# A fitted model's guesses for possibly hypothetical materials (not simulated directly)

With ML-DFT (r2SCAN), we obtain for Sc2(SO4)3 in R-3 a predicted band gap of 5.19 eV.